Estimates, from a fitted model

yttrium germanide (Y3Ge) | ML-estimated Debye temperature | 395 K
Take the ML-estimated Debye temperature of KNdTe3.94Se0.06 to be 170 kelvin.